| compound | symmetry | method | remark | result |
|---|---|---|---|---|
| KHAgI3 | P21/m | ML-r2SCAN+rVV10 | - | formation energy -0.6 eV/atom |
| TmBi$_2$O$_4$Br | P4/mmm | ML-DFT-r2SCAN | - | electron effective mass 0.27 m_e |
| amorphous LuTeAlO$_x$ (Lu:Te:Al = 71:26:3) | - | ML-r2SCAN+rVV10 | a learned potential made the glass | Young's modulus 90 GPa |
| largely disordered Sc3Al on amorphous ZrO2 with 7 O/nm² between them | - | ML-DFT-r2SCAN | a learned potential made the glass; this method failed a lab check | effective work function 3.5 eV |